## tetragonal Y4Hf3Mg4Sc2 (space group P422, no. 89)
ML-DFT-r2SCAN results
states at the Fermi level: 0.9 per eV per atom

## rhombohedral ZnAlGaTeSe3 (space group R3, no. 146)
ML-r2SCAN+rVV10 results
vibrational free energy (600 K): -168 meV/atom